crystal & space group & case & functional & electron work function [eV] \\
\hline
Ca$_{2}$Al & C2/m, no. 12 & (001) slab & ML-DFT (r2SCAN) & 2.79 \\
Al$_{6}$Ni$_{3}$IrPd$_{2}$ & Fmm2, no. 42 & (021) slab & ML-DFT (r2SCAN) & 4.66 \\
Zr$_{5}$Cu$_{3}$ & I4/mcm, no. 140 & (411) slab & ML-DFT (r2SCAN) & 3.72 \\
Mg$_{2}$NiAuN & P4/mmm, no. 123 & (211) slab & ML-DFT (r2SCAN) & 3.87 \\
Pr3OsSi & Fmmm & (131) surface & ML-DFT (r2SCAN) & 2.99 \\
Hf$_{2}$Se$_{2}$CuAu & P4/mmm, no. 123 & (001) slab & ML-DFT (r2SCAN) & 4.68 \\
KSr$_{3}$InTe$_{2}$Pd$_{3}$ & R3m, no. 160 & (10$\bar{1}$1) slab & ML-DFT (r2SCAN) & 2.79 \\
TaPt & Pmma & (001) surface & ML-DFT (r2SCAN) & 5.02 \\
Y$_{2}$Ir$_{2}$Sn & P4/mbm, no. 127 & (110) slab & ML-DFT (r2SCAN) & 3.80 \\
Sr$_{3}$Zn$_{3}$In & C2/m, no. 12 & (010) slab & ML-DFT (r2SCAN) & 2.98 \\
Mg$_{3}$Tc$_{2}$As$_{5}$ & P6$_{3}$/mmc, no. 194 & (10$\bar{1}$2) slab & ML-DFT (r2SCAN) & 4.36 \\
Ni5Cu3 & Cmmm & (221) surface & ML-DFT (r2SCAN) & 4.89 \\